# Neural-network predictions

When amorphous Co45B24Fe16Ta15 is calculated with ML-r²SCAN (remark: a learned potential made the glass), the ΔE_f is -0.05 eV/atom.